Estimated by a model fitted to DFT

crystal & functional & remark & work of separation [J m-2] \\
\hline
PtCoO$_2$(11$\bar{2}$0) with an iridium(111) overlayer & surrogate r2SCAN+rVV10 & - & 2.9 \\
niobium ditelluride (20$\bar{1}$) with a tantalum diantimonide (10$\bar{1}$) overlayer & surrogate r2SCAN+rVV10 & - & 0.52 \\
AlGaN$_2$(010) [wurtzite (10-10)] with a titanium diboride (0001) overlayer & surrogate r2SCAN+rVV10 & this method failed a lab check: work of separation & 4.26 \\
P63/mmc MnAs(10-10) on R-3m Bi4Se3(0001) & surrogate r2SCAN+rVV10 & - & 0.51 \\
Pm-3m ErMg(111) on Pnma Ir2Si(100) & surrogate r2SCAN+rVV10 & - & 4.5 \\
Si$_2$CN$_4$(100) with an indium(001) overlayer & surrogate r2SCAN+rVV10 & this method failed a lab check: work of separation & 0.96 \\
indium arsenide (110) with a zinc tin arsenide (110) overlayer & surrogate r2SCAN+rVV10 & - & 1.43 \\
sodium(110)/zircon-type hafnium silicate (100) & surrogate r2SCAN+rVV10 & this method failed a lab check: a work of adhesion's change between two substrates & 0.68 \\
tellurium(10$\bar{1}$0) with a FeNi$_3$(110) overlayer & surrogate r2SCAN+rVV10 & this method failed a lab check: work of separation & 2.6 \\
cesium hexafluorogermanate (111) with a niobium pentoxide (100) overlayer & surrogate r2SCAN+rVV10 & - & 0.25 \\
holmium monotelluride (100) with a CaAg(111) overlayer & surrogate r2SCAN+rVV10 & - & 1.08 \\
CoGa(110) with a Pt$_2$B(10$\bar{1}$0) overlayer & surrogate r2SCAN+rVV10 & - & 3.25 \\